NaBiO3 (0001) (R-3) with a ZnTe (110) (F-43m) overlayer / ML-r²SCAN+rVV10 with HSE06 band edges / barrier height for holes going from ZnTe to NaBiO3 2.17 eV